However they are worded, all statements below give machine-learned estimates of the named method's results, not calculations or measurements. Some random noise has been added.

In the ML-DFT-r2SCAN description of Cu (111) deposited over 2.6 nitrogen atoms per square nanometre on Hf-ended HfB2 (0001) (aluminium diboride structure) (remark: not checked against measurements), the work of separation (relaxed, with the impurity staying on whichever surface gives the lower energy) is 3.17 J m⁻².
Using ML-r²SCAN+rVV10, we find that the relaxed film-substrate work of separation for the Pt (001)/Re-ended ReB2 (0001) (rhenium diboride structure) interface after the addition of manganese at a coverage of 3/4 ML (remark: this method has passed no lab check, and failed one on pairs that react) is 5.7 J m⁻².
Q: What is the ML-r²SCAN+rVV10 interfacial work of separation for the interface between Bi (0001) and Sc-ended ScB2 (0001) (aluminium diboride structure) containing 5.4e14 silicon atoms per square centimetre (remark: this method has passed no lab check, and failed one on pairs that react)? A: about 1.1 J m⁻².
ML-r²SCAN+rVV10 | the AgMg (110)/GaN (10-10) (wurtzite structure) stack with an amount of sulfur equivalent to 0.17 ML between the layers (remark: this method failed its lab check) | relaxed separation work | about 0.99 J m⁻²
For reference, the ML-DFT-r2SCAN relaxed separation work for the Mo (110)-on-NaCl (110) (rock salt structure) interface carrying a sheet density of 4.6e14 titanium atoms per cm² (remark: not checked against measurements) is about 0.74 J m⁻².
The relaxed film-substrate work of separation obtained with ML-DFT-r2SCAN for the TiAl (101)/Hf-ended SrHfO3 (101) (orthorhombic perovskite structure) boundary decorated with chlorine at 9.0 atoms per nm² (remark: not checked against measurements) is 0.3 J m⁻².
As for Sb (0001)/NiSi (111) (MnP structure) with 7.0e14 atoms/cm² of oxygen between film and substrate (remark: not checked against measurements), the relaxed work of adhesion with ML-DFT-r2SCAN comes out at 0.3 J m⁻².
For a system consisting of the Ag (001)-on-WSi2 (001) (molybdenum disilicide structure) interface carrying 1.1e15 atoms/cm² of fluorine (remark: this method has passed no lab check, and failed one on pairs that react), the ML-r²SCAN+rVV10 relaxed work of separation (cost per unit area of detaching the film, with the impurity on the more favourable face) is about 0.7 J m⁻².
The relaxed work of separation (cost per unit area of detaching the film, with the impurity on the more favourable face) for Sn (100) in contact with TiSi2 (010) (C49 structure) across an interface containing 4.0 fluorine atoms per square nanometre (remark: not checked against measurements), according to ML-DFT-r2SCAN, is 0.6 J m⁻².
Estimated film-substrate work of separation (including relaxation, with the impurity remaining on the surface where it is more stable) for Au (111) in contact with IrO2 (110) (rutile structure) across an interface containing 1.3e15 phosphorus atoms per square centimetre (remark: this method has passed no lab check, and failed one on pairs that react) (ML-r²SCAN+rVV10): 1.5 J m⁻².
ML-r²SCAN+rVV10 puts the relaxed film-substrate work of separation for W (110) deposited over hydrogen impurities at 1.0e15 cm⁻² on Ta-ended TaN (0001) (tungsten carbide structure) (remark: this method has passed no lab check, and failed one on pairs that react) at 4.2 J m⁻².
The ML-DFT-r2SCAN value of the relaxed work of separation for CuPd (110) bonded to WO3 (010) (monoclinic tungsten trioxide structure) with 6.3 sulfur atoms per square nanometre in between (remark: not checked against measurements) is 0.14 J m⁻².
With exchange and correlation described by ML-DFT-r2SCAN, the relaxed work of separation (impurity left on the energetically preferred surface) for a layer of Sn (100) on a substrate of SiO2 (111) (α-cristobalite structure) with oxygen at 1.17 monolayer coverage sandwiched between them (remark: not checked against measurements) is 0.0 J m⁻².
For Sn (100)/LiNbO3 (11-20) (lithium niobate structure) with an amount of boron equivalent to 0.75 ML between film and substrate (remark: not checked against measurements), the ML-DFT-r2SCAN relaxed adhesion energy (work per area to split the interface, minimized over which surface keeps the impurity) is about 0.3 J m⁻².
